These calculated values have been blurred a little, so none is exact

With approximate HSE06, we obtain for a complex of the H interstitial and a single N interstitial at nearest-neighbour separation in monoclinic HfO2 (remark: H_i–N_i(-2) can rearrange into a lower defect; the host may rearrange around H_i–N_i(-2); H_i–N_i can rearrange into a lower defect; N_i(-3) can rearrange into a lower defect; the host may rearrange around N_i(-3); N_i can rearrange into a lower defect) a complex binding energy for total charge -2 of 1.95 eV.